largely disordered La on top of a-Al₂O₃ / ML-r2SCAN meta-GGA (remark: a learned potential made the glass) / unrelaxed work of separation 3.67 J/m²
Ni₃Y on top of a-Al₂O₃ / ML-r2SCAN meta-GGA (remark: a learned potential made the glass) / unrelaxed work of separation 2.44 J/m²
largely disordered RhTi on amorphous ZrO2 / ML-r2SCAN meta-GGA (remark: a learned potential made the glass) / unrelaxed work of separation 4.27 J/m²
crystalline CrAlN₂ on top of a-HfO₂ / ML-r2SCAN meta-GGA (remark: a learned potential made the glass) / unrelaxed work of separation 2.50 J/m²
crystalline OsZrC₂ on top of a-Al₂O₃, with 7 O/nm² at the interface / ML-r2SCAN meta-GGA (remark: a learned potential made the glass) / unrelaxed work of separation 1.77 J/m²
crystalline NbC on top of a-HfO₂ / ML-r2SCAN meta-GGA (remark: a learned potential made the glass) / unrelaxed work of separation 1.63 J/m²
largely disordered AlY on amorphous Al2O3 with 2 O/nm² between them / ML-r2SCAN meta-GGA (remark: a learned potential made the glass) / unrelaxed work of separation 3.17 J/m²
crystalline IrTaN₂ on top of a-ZrO₂, with 7 O/nm² at the interface / ML-r2SCAN meta-GGA (remark: a learned potential made the glass) / unrelaxed work of separation 4.03 J/m²